Machine-learning estimates, not calculations

Within ML-r2SCAN+rVV10, P21/c MoO2(100) on R-3c NaNO3(0001) (remark: this method failed a lab check: work of separation) is found to have a W_sep of 0.91 J m⁻².